Machine-learning estimates, not calculations

| crystal | functional | remark | W_sep [J/m2] |
|---|---|---|---|
| Mg(0001)/NbB(111) (CrB type) | ML-r2SCAN+rVV10 | this method has passed no lab check, and failed one on pairs that react | 2.52 |